Estimated by a model fitted to DFT

formula	functional	remark	work of separation [J/m²]
NbO(100) [Pm-3m] on top of LuPd(111) [Pm-3m]	estimated r²SCAN+rVV10	-	3.02
TaO2(101) [P42/mnm] on top of SnS2(0001) [P-3m1]	estimated r²SCAN+rVV10	this method failed a lab check: work of separation	1.92
Co(100) [Fm-3m] on top of K3Sb(0001) [P63/mmc]	estimated r²SCAN+rVV10	this method failed a lab check: work of separation	0.53
P63/mmc Ru(0001) on I4/mcm V5Si3(100)	estimated r²SCAN+rVV10	-	5.28